* InGaCoIr4Rh (Immm, no. 71): ML-r²SCAN ΔH_f -0.10 eV atom⁻¹
* CsKCdI4 (P21/m, no. 11): ML-r2SCAN+rVV10 ΔH_f -1.31 eV atom⁻¹
* AcAlF6 (R-3m, no. 166): ML-r²SCAN ΔH_f -3.92 eV atom⁻¹
* CaPbSrTeO6 (P21, no. 4): ML-r2SCAN+rVV10 ΔH_f -2.21 eV atom⁻¹
* YSb3 (Pm-3m): ML-r²SCAN ΔH_f -0.48 eV atom⁻¹
* BiMn2Se4 (Cmcm, no. 63): ML-r²SCAN ΔH_f -0.63 eV atom⁻¹
* Y5Hf (Cmmm, no. 65): ML-r²SCAN ΔH_f 0.12 eV atom⁻¹
* K7Fe11O20 (P3, no. 143): ML-r2SCAN+U ΔH_f -1.74 eV atom⁻¹
* C5H8O3S (P-1, no. 2): ML-r2SCAN+rVV10 ΔH_f -0.39 eV atom⁻¹
* Sc3RhGa2 (P4/mmm, no. 123): ML-r²SCAN ΔH_f -0.78 eV atom⁻¹
* YMg3P3 (P63/mmc, no. 194): ML-r²SCAN ΔH_f -1.06 eV atom⁻¹
* PuThO4 (R-3m, no. 166): ML-r2SCAN+rVV10 ΔH_f -3.89 eV atom⁻¹
* Cu5LaO4 (P2/c, no. 13): ML-r²SCAN ΔH_f -1.25 eV atom⁻¹
* Fr2NaMoBr6 (Fm-3m, no. 225): ML-r2SCAN+U+rVV10 ΔH_f -1.56 eV atom⁻¹
* BiTi2NbO8 (P63mc, no. 186): ML-r2SCAN+rVV10 ΔH_f -2.78 eV atom⁻¹
* PdSnS3 (C2/m, no. 12): ML-r2SCAN+rVV10 ΔH_f -0.43 eV atom⁻¹